## (116)-oriented YRuPtGe<sub>2</sub> surface (space group #119)
ML-DFT (r2SCAN) results
work function φ: 4.3 eV

## ZrTe<sub>7</sub>Se<sub>8</sub>O<sub>32</sub> (space group #1)
ML-DFT (r2SCAN) results
formation enthalpy: -1.0 eV per atom

## a-GeON (33.9 at.% Ge, 62.8 at.% O and 3.3 at.% N)
ML-hybrid DFT (HSE06) results
remark: a learned potential made the glass
predicted bandgap energy with band tails included: 4.3 eV

## ZnCdTe (75% Zn)/AlGaSb (6.25% Al) interface, strained to Hg<sub>0.6875</sub>Cd<sub>0.3125</sub>Se (001)
ML-HSE06 + SOC results
remark: this method failed a lab check
valence band offset of Zn<sub>0.75</sub>Cd<sub>0.25</sub>Te with respect to Al<sub>0.0625</sub>Ga<sub>0.9375</sub>Sb: -0.7 eV